Output of a DFT surrogate for real and hypothetical materials (not calculations):

We ran ML-r2SCAN meta-GGA on monoclinic Cs₈Rb₇TaTi₇S₁₀O₁₄ (Cc, No. 9) and found that its r²SCAN energy gap without spin-orbit interaction is 2.99 eV. When Zn3PCl3 (Pm) is calculated with ML-r2SCAN meta-GGA, the r²SCAN energy gap without spin-orbit interaction is 2.38 eV. We ran ML-r2SCAN meta-GGA on monoclinic YBiTe₂F₂ (C2, No. 5) and found that its r²SCAN energy gap without spin-orbit interaction is 1.09 eV. When monoclinic C₁₂H₉Cl₂N₅OZn₂ (C2/c, No. 15) is calculated with ML-r2SCAN meta-GGA, the r²SCAN energy gap without spin-orbit interaction is 3.22 eV. We ran ML-r2SCAN meta-GGA on tetragonal BaSr₂CaO₄ (P4̄, No. 81) and found that its r²SCAN energy gap without spin-orbit interaction is 3.22 eV. We ran ML-r2SCAN meta-GGA on trigonal CsMgEuF₅ (P3m1, No. 156) and found that its r²SCAN energy gap without spin-orbit interaction is 0.97 eV. We ran ML-r2SCAN meta-GGA on monoclinic C₉H₈BrIOSe (P2₁, No. 4) and found that its r²SCAN energy gap without spin-orbit interaction is 2.77 eV. When orthorhombic Na₂BrO₆ (Pbca, No. 61) is calculated with ML-r2SCAN meta-GGA, the r²SCAN energy gap without spin-orbit interaction is 1.40 eV. When triclinic Mg₂Sn₂SbP₃ (P1̄, No. 2) is calculated with ML-r2SCAN meta-GGA, the r²SCAN energy gap without spin-orbit interaction is 0.99 eV. When tetragonal Ac₂CdTi₃O₁₀ (I4̄m2, No. 119) is calculated with ML-r2SCAN meta-GGA, the r²SCAN energy gap without spin-orbit interaction is 2.52 eV. When orthorhombic CuCoPtO₄ (Imma, No. 74) is calculated with ML-r2SCAN meta-GGA, the r²SCAN energy gap without spin-orbit interaction is 0.61 eV. We ran ML-r2SCAN meta-GGA on orthorhombic dicalcium cuprate (Immm, No. 71) and found that its r²SCAN energy gap without spin-orbit interaction is 1.19 eV. When orthorhombic NaNiPaS₃ (Cmcm, No. 63) is calculated with ML-r2SCAN meta-GGA, the r²SCAN energy gap without spin-orbit interaction is 0.61 eV. We ran ML-r2SCAN meta-GGA on ZnBeS2 (Pmn21) and found that its r²SCAN energy gap without spin-orbit interaction is 3.45 eV. When monoclinic Al₁₀Ga₂TeWO₂₃ (Cc, No. 9) is calculated with ML-r2SCAN meta-GGA, the r²SCAN energy gap without spin-orbit interaction is 2.44 eV. When triclinic C₂₀H₂₂Br₂P₂O₂ (P1̄, No. 2) is calculated with ML-r2SCAN meta-GGA, the r²SCAN energy gap without spin-orbit interaction is 3.68 eV. We ran ML-r2SCAN meta-GGA on tetragonal Tl₃MgBr₅ (I4/mcm, No. 140) and found that its r²SCAN energy gap without spin-orbit interaction is 3.31 eV. When orthorhombic BaCa₄U₃O₁₄ (Cmce, No. 64) is calculated with ML-r2SCAN meta-GGA, the r²SCAN energy gap without spin-orbit interaction is 2.33 eV. When trigonal Be₂ZnS₃ (P3m1, No. 156) is calculated with ML-r2SCAN meta-GGA, the r²SCAN energy gap without spin-orbit interaction is 3.25 eV. When monoclinic N₂₀H₁₀O₂ (C2/c, No. 15) is calculated with ML-r2SCAN meta-GGA, the r²SCAN energy gap without spin-orbit interaction is 3.87 eV. We ran ML-r2SCAN meta-GGA on monoclinic Na₈Ca₅GeP₇ (P2, No. 3) and found that its r²SCAN energy gap without spin-orbit interaction is 0.52 eV. We ran ML-r2SCAN meta-GGA on cubic Hg₂CaFe(SeN)₆ (Fm3̄m, No. 225) and found that its r²SCAN energy gap without spin-orbit interaction is 0.61 eV. We ran ML-r2SCAN meta-GGA on monoclinic RbZn(BH₄)₃ (P2₁/c, No. 14) and found that its r²SCAN energy gap without spin-orbit interaction is 6.51 eV. When SrYb(CO2)Cl2 (Cm) is calculated with ML-r2SCAN meta-GGA, the r²SCAN energy gap without spin-orbit interaction is 0.84 eV. We ran ML-r2SCAN meta-GGA on orthorhombic TlSnP₂Te₆ (C222₁, No. 20) and found that its r²SCAN energy gap without spin-orbit interaction is 0.38 eV. When monoclinic lanthanum phosphate is calculated with ML-r2SCAN meta-GGA, the r²SCAN energy gap without spin-orbit interaction is 5.61 eV. When triclinic LaAg₂GaS₄ (P1, No. 1) is calculated with ML-r2SCAN meta-GGA, the r²SCAN energy gap without spin-orbit interaction is 1.07 eV. We ran ML-r2SCAN meta-GGA on triclinic S₁₄H₁₃BrF₄N₂Si (P1̄, No. 2) and found that its r²SCAN energy gap without spin-orbit interaction is 2.80 eV. When ZrAuF7 (P21) is calculated with ML-r2SCAN meta-GGA, the r²SCAN energy gap without spin-orbit interaction is 2.54 eV. When tetragonal K₂AuI₅ (I4mm, No. 107) is calculated with ML-r2SCAN meta-GGA, the r²SCAN energy gap without spin-orbit interaction is 0.53 eV. We ran ML-r2SCAN meta-GGA on rhombohedral Ga₃O₃(AsO₄) (R3m, No. 160) and found that its r²SCAN energy gap without spin-orbit interaction is 3.49 eV. When orthorhombic CaGeS₄ (Immm, No. 71) is calculated with ML-r2SCAN meta-GGA, the r²SCAN energy gap without spin-orbit interaction is 1.55 eV.